# Properties predicted by machine learning for known or invented materials (not simulated directly)

Calculations on Ca2MgGeN (space group P4/mmm) with ML-r²SCAN yield a mean acoustic wave velocity of 4.41 km s⁻¹.